{"formula": "tetragonal Ta5Se4Ni", "sg": "P4/mmm", "xc": "ML-r2SCAN", "real part of the dielectric constant at a wavelength of 633 nm": 2.0}
{"formula": "orthorhombic Sc3Ga2B2", "sg": "Cmmm", "xc": "ML-r2SCAN", "real part of the dielectric constant at a wavelength of 633 nm": 6.1}
{"formula": "orthorhombic Tb2Zn3Ga4Al", "sg": "Pna2_1", "xc": "ML-r2SCAN", "real part of the dielectric constant at a wavelength of 633 nm": 1.5}
{"formula": "tetragonal ZrPd4Zn8", "sg": "I4/mmm", "xc": "ML-r2SCAN", "real part of the dielectric constant at a wavelength of 633 nm": -9.0}